Properties predicted by machine learning (not first-principles results)

Ga₂V₃TiC₂ (P3m1) by ML-r²SCAN → bulk modulus 179 GPa
ScPr₃Si₂I₄O₈ (P2₁/c) by ML-r²SCAN → high-frequency relative permittivity 4.07
MnCdTl₂F₆ (Fm3̄m) by ML-r²SCAN+U (remark: without LO-TO splitting) → highest phonon wavenumber at q = 0 (without LO–TO splitting) 465 cm-1
Al₀.₅₆₂₅Ga₀.₄₃₇₅As₀.₂₅Sb₀.₇₅–Ga₀.₁₈₇₅In₀.₈₁₂₅As heterointerface, strained to GaSb (001) by ML-HSE06+SOC (remark: this method failed a lab check) → CBO (In₀.₈₁₂₅Ga₀.₁₈₇₅As relative to Al₀.₅₆₂₅Ga₀.₄₃₇₅As₀.₂₅Sb₀.₇₅) -1.18 eV
crystalline Ni₃Tc/a-ZrO₂, interfacial oxygen 2 nm⁻² by ML-r²SCAN (remark: a learned potential made the glass; this method failed a lab check) → metal gate effective work function 4.62 eV
In₂DyKC₅O₁₅ (P2) by ML-r²SCAN+rVV10 (remark: without LO-TO splitting) → highest phonon wavenumber at q = 0 (without LO–TO splitting) 1619 cm-1
Mg3Sb2O8 (Cmce), (001) surface by ML-r²SCAN → surface formation energy 1.20 J m⁻²
ZnCd₂S₃ (Imm2), P_S by an ML model of the study of a defect (r²SCAN, against HSE06's band edges) (remark: further charges may be stable) → defect formation energy E_f (EF at midgap, most favorable chemical potentials) 1.09 eV
a-Si₃₂.₁Sr₄.₄O₅₃.₄N₁₀.₂ by ML-r²SCAN (remark: a learned potential made the glass) → E_form -2.62 eV/atom
Sc3Ni2Ge3 (Cmcm) by ML-r²SCAN → Drude plasma frequency 2.67 eV
Sn₂GaZr₅ (I4/mcm) by ML-r²SCAN → estimated band gap 0.00 eV
Ba9Nb7F53 (P1) by ML-HSE06 → estimated band gap 6.15 eV
CrBSe (R3̄m) by ML-r²SCAN+rVV10, quasi-harmonic to first order → r2SCAN-calculated average linear thermal expansivity at T = 300 K 9.2 ppm/K
Pt (Fm-3m), dilute Mn solute by ML-r²SCAN → E_sol relative to the pure solute element -2.15 eV
Y6CuS5 (C2/m), neutral Cu vacancy, Cu-rich by ML-r²SCAN+rVV10 → defect formation enthalpy ΔHf 1.01 eV
Hf3Mo on amorphous ZrO2 by ML-r²SCAN (remark: a learned potential made the glass; this method failed a lab check) → metal gate effective work function 3.70 eV
HfNb2N (P4/nmm) by ML-GGA-PBEsol → G 67 GPa
Sc2ZrO5 (Pnma) by ML-r²SCAN → electron effective mass 1.25 m_0
CoAsS (010) grown on Na₃AgO₂ (001) by ML-r²SCAN+rVV10 with HSE06 band edges → VBO (CoAsS relative to Na₃AgO₂) -0.78 eV
MgSiP₂ (Pmc2₁), P_Mg, in the growth environment that most promotes this defect by ML-r²SCAN with HSE06 band edges (remark: further charges may be stable) → formation energy for EF in the middle of the band gap 1.70 eV
NbIrSe4 (Cm), Ir and Nb on each other's sites, charge: 0 by ML-r²SCAN+rVV10 → antisite pair formation energy (nearby sites) 1.03 eV
Mg in Ru at 650 K by ML-r²SCAN → free energy of solute segregation to grain boundaries -0.57 eV
amorphous As33Sb17S9Te41 by ML-r²SCAN+D3 (remark: a learned potential made the glass) → estimated band gap Eg excluding band-tail states 1.09 eV
BaMg₂Sb₂ (101̄1) grown on LiNbO₃ (112̄0) by ML-r²SCAN+rVV10 (remark: this method failed a lab check) → work of separation 0.80 J m⁻²
Y2Mn2O3Se2 (I4/mmm) by ML-HSE06 → high-frequency relative permittivity 5.78
La₃Y₃SiSn₂ (P4/mmm) by ML-r²SCAN → Drude plasma frequency 2.40 eV
YCdAsSe (P3m1) by ML-r²SCAN+rVV10 → estimated band gap 1.42 eV
In₀.₅Al₀.₅As₀.₉₃₇₅Sb₀.₀₆₂₅–Ga₀.₅In₀.₅As heterointerface, strained to InP (001) by ML-HSE06+SOC (remark: this method failed a lab check) → VBO (In₀.₅Al₀.₅As₀.₉₃₇₅Sb₀.₀₆₂₅ relative to In₀.₅Ga₀.₅As) -0.17 eV
Sn (I4₁/amd), dilute solid solution of iridium by ML-r²SCAN → E_sol relative to the pure solute element 0.24 eV
W₃NbMg₁₇O₃₆ (P1) by ML-r²SCAN → estimated band gap 0.62 eV
Na2ThBr6 (Pnnm), (210) surface, from the bulk band edges by ML-HSE06 → ionization potential (IP) 8.15 eV
In₂Be₂Te₅ (C2) by ML-r²SCAN+rVV10 → bulk modulus 37.4 GPa